Surrogate-model predictions

With ML-r²SCAN+rVV10, we obtain for BaAg₅(0001) [P6/mmm]/ScNi₂(111) [Fd-3m] a work of separation of 2.7 J/m².
Calculations on MoN(10-10) [P6₃mc]/W(110) [Im-3m] with ML-r²SCAN+rVV10 yield a work of separation of 4.9 J/m².
Calculations on I4/mmm Ba2ZrO4(001) on P4/nmm BaZrN2(001) with ML-r²SCAN+rVV10 yield a work of separation of 1.4 J/m².
Calculations on P6422 TaSi2(0001) on Im-3m Fe(111) with ML-r²SCAN+rVV10 yield a work of separation of 4.4 J/m².